Estimated by a model fitted to DFT

cobalt digermanide (111) [Cmce] covered by lanthanum monosulfide (100) [Fm-3m] by estimated r2SCAN+rVV10 => ideal work of separation (W_sep) 1.67 J/m²
SmRh(110) [Pm-3m] covered by Pd3S(001) [Cmcm] by estimated r2SCAN+rVV10 => ideal work of separation (W_sep) 2.86 J/m²
vanadium dihydride (110) [Fm-3m] covered by MgAg(111) [Pm-3m] by estimated r2SCAN+rVV10 => ideal work of separation (W_sep) 2.06 J/m²
gallium antimonide (100) [F-43m] covered by copper germanium telluride (010) [Imm2] by estimated r2SCAN+rVV10 (remark: this method failed a lab check: work of separation) => ideal work of separation (W_sep) 0.97 J/m²
potassium fluoride (100) [Fm-3m] covered by cobalt(10-10) [P63/mmc] by estimated r2SCAN+rVV10 (remark: this method failed a lab check: work of separation) => ideal work of separation (W_sep) 0.42 J/m²
lanthanum zirconate (110) [Fd-3m] covered by barium fluoride (110) [Fm-3m] by estimated r2SCAN+rVV10 => ideal work of separation (W_sep) 0.66 J/m²
P42/mnm IrO2(100) on I4/m Ti4O5(001) by estimated r2SCAN+rVV10 => ideal work of separation (W_sep) 4.43 J/m²
silver bromide (100) [Fm-3m] covered by SrNiF6(11-20) [R-3m] by estimated r2SCAN+rVV10 => ideal work of separation (W_sep) 0.65 J/m²
Fddd TiSi2(001) on Fm-3m Al(111) by estimated r2SCAN+rVV10 => ideal work of separation (W_sep) 2.86 J/m²
Ba3Nb2O8(0001) [R-3m] covered by LaRu2(110) [Fd-3m] by estimated r2SCAN+rVV10 (remark: this method failed a lab check: work of separation) => ideal work of separation (W_sep) 0.92 J/m²
potassium antimonide (10-10) [P63/mmc] covered by dysprosium dihydride (111) [Fm-3m] by estimated r2SCAN+rVV10 (remark: this method failed a lab check: work of separation) => ideal work of separation (W_sep) 0.45 J/m²
zinc germanium nitride (010) [Pna21] covered by KLaO2(10-14) [R-3m] by estimated r2SCAN+rVV10 => ideal work of separation (W_sep) 1.61 J/m²
ruthenium ditelluride (100) [Pa-3] covered by copper diselenide (101) [Pnnm] by estimated r2SCAN+rVV10 (remark: this method failed a lab check: work of separation) => ideal work of separation (W_sep) 1.14 J/m²
Fm-3m HoS(100) on I4/m Ti5Se4(110) by estimated r2SCAN+rVV10 => ideal work of separation (W_sep) 1.01 J/m²
lithium bromide (100) [Fm-3m] covered by CoPt(101) [P4/mmm] by estimated r2SCAN+rVV10 (remark: this method failed a lab check: work of separation) => ideal work of separation (W_sep) 0.44 J/m²
RbO(011) [Immm] covered by Ge2ON2(100) [Cmc21] by estimated r2SCAN+rVV10 => ideal work of separation (W_sep) 1.13 J/m²
Fd-3m HfW2(111) on Fm-3m Li2Te(110) by estimated r2SCAN+rVV10 (remark: this method failed a lab check: work of separation) => ideal work of separation (W_sep) 1.44 J/m²
Fm-3m LaH2(110) on Fm-3m Al(111) by estimated r2SCAN+rVV10 => ideal work of separation (W_sep) 1.21 J/m²
Fm-3m Pd(111) on C2/c SnNb2O6(100) by estimated r2SCAN+rVV10 (remark: this method failed a lab check: work of separation) => ideal work of separation (W_sep) 1.41 J/m²
ruthenium(0001)/yttrium hexaboride (111) (calcium hexaboride type) interface by estimated r2SCAN+rVV10 (remark: this method has passed no lab check, and failed one on pairs that react) => separation work 3.47 J/m²
Fm-3m KH(110) on I-42d ZnGeAs2(101) by estimated r2SCAN+rVV10 => ideal work of separation (W_sep) 0.86 J/m²
zinc silicon nitride (010) [Pna21] covered by nickel diantimonide (010) [Pnnm] by estimated r2SCAN+rVV10 (remark: this method failed a lab check: work of separation) => ideal work of separation (W_sep) 1.17 J/m²
AgMg(110)/Mg-terminated potassium magnesium fluoride (001) (cubic perovskite type) interface by estimated r2SCAN+rVV10 (remark: this method failed a lab check: a work of adhesion's change between two substrates) => separation work 0.59 J/m²
HZO(101) [P-1] [baddeleyite (-101)] covered by CoPt(101) [P4/mmm] by estimated r2SCAN+rVV10 (remark: this method failed a lab check: work of separation) => ideal work of separation (W_sep) 1.22 J/m²